# Machine-learning estimates (not simulated directly)

Task: estimate the ML-DFT (r2SCAN) result for BaY2RhO6 [P21/c].
Answer: magnetization M 0.078 Bohr magnetons per atom

Task: estimate the ML-r2SCAN+rVV10 result for trigonal AgYO2 [P-3m1, #164].
Answer: magnetization M 0.000 Bohr magnetons per atom

Q: What does ML-DFT (r2SCAN) give for tetragonal Al4Cu8Er [I4/mmm, #139] (remark: 4f moments left out)?
A: The magnetization M is 0.000 Bohr magnetons per atom.

Task: estimate the ML-r2SCAN+rVV10 result for tetragonal NH4Te2 [I-42m, #121].
Answer: magnetization M 0.000 Bohr magnetons per atom

Q: What does ML-DFT (r2SCAN) give for tetragonal MgBa6Si [I4/mmm, #139]?
A: The magnetization M is 0.004 Bohr magnetons per atom.

Task: estimate the ML-DFT (r2SCAN) result for LiIn2Si2N5 [P21].
Answer: magnetization M 0.000 Bohr magnetons per atom

Q: What does ML-DFT (r2SCAN) give for monoclinic MgTa3 [C2/m, #12]?
A: The magnetization M is 0.000 Bohr magnetons per atom.

Task: estimate the ML-DFT (r2SCAN) result for tetragonal In2Co2NiMoTi2 [P-4m2, #115].
Answer: magnetization M 0.001 Bohr magnetons per atom

Q: What does ML-DFT (r2SCAN) give for rhombohedral MgCo2SiF2 [R3, #146]?
A: The magnetization M is 0.001 Bohr magnetons per atom.

Q: What does ML-r2SCAN+rVV10 give for Sc2PdGa [Fm-3m]?
A: The magnetization M is 0.000 Bohr magnetons per atom.

Task: estimate the ML-DFT (r2SCAN) result for rhombohedral PtBa3LiO6 [R-3c, #167].
Answer: magnetization M 0.105 Bohr magnetons per atom

Task: estimate the ML-rev-vdW-DF2 result for rhombohedral Bi2Pb2In [R-3m, #166].
Answer: magnetization M 0.000 Bohr magnetons per atom

Task: estimate the ML-r2SCANh result for monoclinic K2Zn(SeO4)2·6H2O [P21/c, #14].
Answer: magnetization M 0.000 Bohr magnetons per atom

Q: What does ML-hybrid DFT (HSE06) give for CuSi2O5 [Pnma]?
A: The magnetization M is 0.000 Bohr magnetons per atom.

Task: estimate the ML-r2SCAN+U result for monoclinic PuTlRb2F6 [P21/c, #14].
Answer: magnetization M 0.454 Bohr magnetons per atom

Task: estimate the ML-r2SCAN+rVV10 result for triclinic Sn2CaGeSe2S2 [P-1, #2].
Answer: magnetization M 0.000 Bohr magnetons per atom

Task: estimate the ML-DFT (r2SCAN) result for CaY2Ag [P4/mmm].
Answer: magnetization M 0.019 Bohr magnetons per atom

Q: What does ML-r2SCAN+rVV10 give for monoclinic Bi4Sn2GaAg [Cm, #8]?
A: The magnetization M is 0.000 Bohr magnetons per atom.

Q: What does ML-DFT (r2SCAN) give for orthorhombic AlInZn2O5 [Pbcn, #60]?
A: The magnetization M is 0.000 Bohr magnetons per atom.

Task: estimate the ML-DFT (r2SCAN) result for tetragonal Ga3TaZr4 [I4/mcm, #140].
Answer: magnetization M 0.000 Bohr magnetons per atom

Task: estimate the ML-DFT (r2SCAN) result for tetragonal La3Sr [P4/mmm, #123].
Answer: magnetization M 0.001 Bohr magnetons per atom

Task: estimate the ML-DFT (r2SCAN) result for monoclinic Ti4ScO4 [C2/m, #12].
Answer: magnetization M 0.000 Bohr magnetons per atom

Q: What does ML-DFT (r2SCAN) give for orthorhombic U2GePd2S4 [Immm, #71]?
A: The magnetization M is 0.005 Bohr magnetons per atom.

Q: What does ML-r2SCAN+rVV10 give for monoclinic NdRb3S3 [P21/m, #11] (remark: 4f moments left out)?
A: The magnetization M is 0.000 Bohr magnetons per atom.